Machine-learning estimates, not calculations

With surrogate r2SCAN+rVV10, we obtain for SrBi2O4(100) (C2/m) on arsenic triselenide (010) (P21/c) an interfacial work of separation of 0.27 J/m^2.

With surrogate r2SCAN+rVV10, we obtain for yttrium indium oxide (10-10) (P63cm) on ScNiSb(100) (F-43m) an interfacial work of separation of 1.86 J/m^2.